Machine-learning estimates, not calculations

{"compound": "Ce(111) on TiSi2(010) (C54 structure)", "method": "ML-estimated r²SCAN+rVV10", "remark": "this method has passed no lab check, and failed one on pairs that react", "work of separation (WoS) [J/m2]": 2.94}